Surrogate-model predictions

Within estimated r2SCAN+rVV10, a MnTe(0001)/Ge(111) junction is found to have an ideal work of separation (W_sep) of 1.2 J/m2.
Within estimated r2SCAN+rVV10, an Ag(110)/SiO2(100) [P41212] junction (remark: this method failed a lab check: work of separation) is found to have an ideal work of separation (W_sep) of 1.61 J/m2.
Fm-3m Au(100) on Cc Cu2SiS3(010) was studied in estimated r2SCAN+rVV10 (remark: this method failed a lab check: work of separation), where its ideal work of separation (W_sep) equals 1.14 J/m2.
Within estimated r2SCAN+rVV10, Pm-3m HfRu(100) on Pmc21 AlInN2(010) [wurtzite (10-10)] (remark: this method failed a lab check: work of separation) is found to have an ideal work of separation (W_sep) of 3.38 J/m2.
Within estimated r2SCAN+rVV10, TiSi2(010) (C49 structure) with a Zr(0001) overlayer (remark: this method has passed no lab check, and failed one on pairs that react) is found to have a separation work of 3.82 J/m2.
Within estimated r2SCAN+rVV10, P63/mmc ZrNi3(10-10) on Pmc21 AlGaN2(010) [wurtzite (10-10)] (remark: this method failed a lab check: work of separation) is found to have an ideal work of separation (W_sep) of 3.2 J/m2.
Within estimated r2SCAN+rVV10, a V3Si(110)/Mo(100) junction is found to have an ideal work of separation (W_sep) of 6.17 J/m2.
Within estimated r2SCAN+rVV10, a CaTiO3(100)/Sc2Se3(001) junction is found to have an ideal work of separation (W_sep) of 1.28 J/m2.
P213 ZrOS(110) on Pbam Ca2SnO4(010) was studied in estimated r2SCAN+rVV10, where its ideal work of separation (W_sep) equals 1.95 J/m2.
P63/mmc Cd(0001) on R-3m CuRhO2(01-12) was studied in estimated r2SCAN+rVV10 (remark: this method failed a lab check: work of separation), where its ideal work of separation (W_sep) equals 1.38 J/m2.
Within estimated r2SCAN+rVV10, a SrMg2As2(0001)/LaCuO2(11-20) junction is found to have an ideal work of separation (W_sep) of 0.91 J/m2.
Within estimated r2SCAN+rVV10, a Pd13Te3(100)/TbAs(100) junction is found to have an ideal work of separation (W_sep) of 2.09 J/m2.
Within estimated r2SCAN+rVV10, a hexagonal MoS2(0001)/RbHoS2(0001) junction is found to have an ideal work of separation (W_sep) of 0.24 J/m2.
a Ti2O(01-11)/cubic C(111) junction was studied in estimated r2SCAN+rVV10 (remark: this method failed a lab check: work of separation), where its ideal work of separation (W_sep) equals 5.34 J/m2.
a hexagonal YSi2(10-10)/Ge(111) junction was studied in estimated r2SCAN+rVV10 (remark: this method failed a lab check: work of separation), where its ideal work of separation (W_sep) equals 1.38 J/m2.
a Rh(100)/PdCu3(110) junction was studied in estimated r2SCAN+rVV10, where its ideal work of separation (W_sep) equals 4.29 J/m2.
W5Si3(101) (W5Si3 structure) with a Sr(111) overlayer was studied in estimated r2SCAN+rVV10 (remark: this method has passed no lab check, and failed one on pairs that react), where its separation work equals 2.28 J/m2.
an As2Te3(100)/SnF4(001) junction was studied in estimated r2SCAN+rVV10, where its ideal work of separation (W_sep) equals 0.21 J/m2.
Within estimated r2SCAN+rVV10, a Pd(100)/NbP(001) junction is found to have an ideal work of separation (W_sep) of 4.73 J/m2.
a SrPd5(10-10)/Cd(0001) junction was studied in estimated r2SCAN+rVV10, where its ideal work of separation (W_sep) equals 2.8 J/m2.
Within estimated r2SCAN+rVV10, a DyH2(111)/ScPdSb(110) junction (remark: this method failed a lab check: work of separation) is found to have an ideal work of separation (W_sep) of 1.74 J/m2.
Fd-3m ScNi2(100) on P6422 TaSi2(10-10) was studied in estimated r2SCAN+rVV10, where its ideal work of separation (W_sep) equals 4.73 J/m2.
an Os(10-10)/K(110) junction was studied in estimated r2SCAN+rVV10, where its ideal work of separation (W_sep) equals 1.46 J/m2.
a LiPb(11-20)/PtGe(001) junction was studied in estimated r2SCAN+rVV10, where its ideal work of separation (W_sep) equals 1.45 J/m2.
Within estimated r2SCAN+rVV10, a Pt2Si(112)/TiAlN2(001) [rock salt (100)] junction is found to have an ideal work of separation (W_sep) of 2.54 J/m2.
Within estimated r2SCAN+rVV10, a RbLaSe2(11-20)/InF3(01-12) junction is found to have an ideal work of separation (W_sep) of 1.38 J/m2.
Within estimated r2SCAN+rVV10, a SrGa4(112)/CaSe(100) junction (remark: this method failed a lab check: work of separation) is found to have an ideal work of separation (W_sep) of 0.72 J/m2.
Within estimated r2SCAN+rVV10, Fm-3m PrN(100) on R-3c Ga2O3(01-12) is found to have an ideal work of separation (W_sep) of 2.39 J/m2.
a TaIr3(100)/Ru(10-10) junction was studied in estimated r2SCAN+rVV10, where its ideal work of separation (W_sep) equals 6.33 J/m2.
Within estimated r2SCAN+rVV10, a TiB2(10-11)/CdZnTe2(001) [zincblende (100)] junction (remark: this method failed a lab check: work of separation) is found to have an ideal work of separation (W_sep) of 1.01 J/m2.
a TaTe4(100)/MnPt(101) junction was studied in estimated r2SCAN+rVV10, where its ideal work of separation (W_sep) equals 1.28 J/m2.
a MoSi2(001)/NbP(101) junction was studied in estimated r2SCAN+rVV10, where its ideal work of separation (W_sep) equals 3.05 J/m2.